CsHgScF$_6$ in P312, no. 149, native Hg interstitial ($\mathrm{Hg_{i}}$) / ML-HSE06 hybrid DFT (remark: further charges may be stable) / (+/0) level relative to the valence band maximum: 3.60 eV
Te$_3$SeO$_8$(001) with an Ag$_3$PSe$_4$(010) overlayer / ML-r²SCAN+rVV10 with HSE06 band edges / valence band offset ΔE$_v$ (positive if lower in Te$_3$SeO$_8$): 1.55 eV
Mg$_3$Ga$_2$Te$_2$O$_{10}$ in P3m1, no. 156 / ML-HSE06 hybrid DFT / electronic dielectric constant: 3.62
thallium monochloride in P6$_3$mc, no. 186 / ML-r2SCAN meta-GGA / static ε$_r$: 15.1
Sr7Sb3O2 in I4/mmm / ML-r²SCAN+rVV10 / formation energy: -1.79 eV/atom
SrCaGeS$_4$ in P2$_1$/m, no. 11 / ML-r2SCAN meta-GGA / valence-band hole effective mass: 0.87 m₀
1L ZrS$_3$/W(111) / ML-r²SCAN+rVV10 with HSE06 band edges (remark: this method failed a lab check) / Schottky barrier to the conduction band: 0.01 eV
Mg$_4$NiO$_5$ in C2/m, no. 12 / ML-r²SCAN+U / conduction-band effective mass: 6.9 m₀
DyHg in Pm-3m / ML-r2SCAN meta-GGA / electrical resistivity at 300 K: 35.8 uOhm cm
TlCu$_7$In$_8$O$_{16}$ in P4$_1$22, no. 91 / ML-r2SCAN meta-GGA / ε$_{elec}$ from r2SCAN: 5.64
Cu2HgSiTe4 in I-42m, Sb on Te's site, in the growth that favours it most / ML-r²SCAN+rVV10 with HSE06 band edges (remark: further charges may be stable) / formation energy for E$_F$ in the middle of the band gap: 0.82 eV
Tl3Nb2Se11 in C2/c / ML-r²SCAN+rVV10 / conduction-band effective mass: 1.98 m₀